LiY2OsO6 in P21/c; ML-r2SCAN shifted to the HSE06 gap; n at 589 nm: 2.31